These calculated values have been blurred a little, so none is exact

| compound | symmetry | system | method | remark | result |
|---|---|---|---|---|---|
| monoclinic HfO2 | - | Ti_Hf–V_Hf pair [-4] | approximate r2SCAN | - | long-range migration barrier (along [0 0 1]) 2.31 eV |
| InGaAs2 | - | +1 state of P_i, ordered zinc-blende | approximate r2SCAN | - | migration energy (within the (0 0 1) plane) 0.18 eV |
| zinc-blende ZnSe | - | +1 state of Ag interstitial | approximate r2SCAN | - | energy barrier for diffusion (excluding formation) (in all three dimensions) 0.68 eV |
| GeO2 | - | Ar on interstitial sites in charge state 0, α-quartz | approximate r2SCAN | - | migration barrier (along [0 0 1]) 0.18 eV |
| WS2 | P63/mmc | interstitial Au, q = +1, bulk 2H | approximate r2SCAN | r2SCAN's barrier changed by -0.10 eV from the smaller supercell to the larger, so it may not be converged in the cell's size | migration energy (within the (0 0 1) plane) 0 eV |
| GaAs | F-43m | Ag in interstitial configuration carrying total charge +1, zinc-blende | approximate HSE06 | - | kinetic barrier to long-range diffusion (in all three dimensions) 0.5 eV |
| ZnS | - | O_S with a neighbouring V_S, q = +2, zinc-blende | approximate HSE06 | - | migration barrier (in all three dimensions) 1.7 eV |
| Y2O3 | Ia-3 | interstitial Ag diffusion, bixbyite, charge +1 | approximate r2SCAN | - | long-range migration barrier (in all three dimensions) 0.48 eV |